ML estimates for possibly hypothetical materials:

formula & symmetry & system & method & result \\
\hline
K2Na4Ge2O7 & P2_1, #4 & calculated at 300 K & ML-r²SCAN & lattice thermal conductivity without isotope scattering 1.18 W/(m K) \\
Hf3CrN6 & Cmc21 & - & ML-r²SCAN & direction-averaged phonon thermal conductivity of the isotopically pure crystal at 300 K from the Boltzmann transport equation with r2SCAN 5.7 W/(m K) \\